Rb₃InGaSn₃Te₁₁ (space group R3m, no. 160) was studied in ML-HSE, where its estimated band gap equals 0.0 eV.